Crystal  Symmetry  Case  Theory  Remark  Result
NiAl(110)/ML α-In₂Se₃ (tetrahedral In down)  -  -  ML-r2SCAN+rVV10 with HSE06 band edges  this method failed a lab check  n-SBH 0.56 eV
O₄Sn₂Ti  P4₂/mbc, #135  -  ML-hybrid DFT (HSE06)  -  predicted energy band gap 1.86 eV
Na2Lu(TiO3)2F  C2/c  -  ML-DFT (r2SCAN)  -  m_e* 3.3 mₑ
InF₃ (indium(III) fluoride)  P6₃/m, #176  -  ML-r2SCAN and r2SCAN+rVV10  -  electronic contribution to the dielectric constant 2.29
Si₄Sr₃  Immm, #71  -  ML-DFT (r2SCAN)  -  bulk elastic modulus 52 GPa
Ba₄CsMo₃O₁₂  Im3̄m, #229  -  ML-r2SCAN+U  -  hole effective mass 3.7 mₑ
VPt₃ contact on AlP(110)  -  -  ML-DFT (r2SCAN)  -  areal energy density of the interface 0.26 J m⁻²
N₃WY  C2/c, #15  Nb_W  ML-r2SCAN with HSE06 band edges  further charges may be stable  acceptor ionization energy (0/-) 0.61 eV